* GdBiS3 (C2/c): ML-HSE06 electronic part of the relative permittivity (ε_el) 7.34
* CdAu2F8 (I422, no. 97): ML-HSE06 electronic part of the relative permittivity (ε_el) 2.65